Surrogate-model predictions for materials that may not exist:

| Formula | Symmetry | Theory | Wavelength at the reflectance minimum [nm] |
|---|---|---|---|
| RhSi2P3 | Imm2 | ML-r2SCAN meta-GGA | 624 |
| Sn3ZnRu2Mg3 | P-62m | ML-r2SCAN meta-GGA | 548 |
| Ga2Cr2Ba | I4/mmm | ML-r2SCAN meta-GGA | 501 |
| HfAsP | Pnma | ML-r2SCAN meta-GGA | 556 |
| Ir2Br9 | P-3m1 | ML-r2SCAN+rVV10 | 611 |
| Ga4InZn3Sr2 | P-4m2 | ML-r2SCAN meta-GGA | 532 |
| Al2MgLa8 | Immm | ML-r2SCAN meta-GGA | 541 |
| PdZrY | P-62m | ML-r2SCAN meta-GGA | 430 |